Predictions of a model fitted to DFT for known or invented materials (not calculations)

amorphous SiO2/HfO2 with an oxide layer of 75% Rb and 25% Sm was studied in ML-r²SCAN (remark: a learned potential made the glass; this method failed a lab check; the HfO2 is largely crystalline), where its threshold voltage shift equals -1.745 V.
La<sub>2</sub>MgPt<sub>3</sub>Ga<sub>4</sub> [P-4m2, #115] was studied in ML-r²SCAN, where its plasma frequency ω<sub>p</sub> equals 4.30 eV.
O diffusing interstitially in AcTiO<sub>3</sub> [Pnma, #62] (ion charge: -2, path: the easiest) was studied in ML-HSE06 on a learned potential's paths, where its barrier height for migration equals 0.24 eV.
Within ML-HSE, TaTlInBiPbO<sub>7</sub> [R3m, #160] is found to have an estimated band gap E<sub>g</sub> of 2.80 eV.
the GeIrTe(110) surface [P2<sub>1</sub>3, #198] was studied in ML-r²SCAN, where its specific surface energy equals 0.89 J/m2.
RbInW<sub>2</sub>O<sub>8</sub> [P-3m1, #164] was studied in ML-r²SCAN (remark: without LO-TO splitting), where its highest optical phonon frequency at Γ equals 1027 cm-1.
Within ML-r²SCAN+rVV10, amorphous Zr36Si32Al20Cu12 oxide (remark: a learned potential made the glass) is found to have an energy of formation from the elements of -3.13 eV/atom.
Within ML-r²SCAN+rVV10, the SrGa<sub>2</sub>Cl<sub>8</sub>(010) surface [P2/c, #13] is found to have a specific surface energy of 0.13 J/m2.
Ca3Ni2SnTe4Se3 [Pm-3m] was studied in ML-r²SCAN, where its estimated band gap E<sub>g</sub> equals 0.00 eV.
BaNa<sub>2</sub>SiSe<sub>3</sub>S [P1, #1] was studied in ML-r²SCAN and r²SCAN+rVV10, where its high-frequency dielectric constant equals 4.44.
V<sub>Ag</sub> migration in AgYS<sub>2</sub> [I-42d, #122] (ion charge: 1, path: the easiest) was studied in ML-r²SCAN on a learned potential's paths, where its barrier height for migration equals 0.35 eV.
Within ML-r²SCAN, a (010)-oriented KAgUS3 surface [Cmcm, no. 63] (from the bulk band edges) is found to have an ionization energy of 2.79 eV.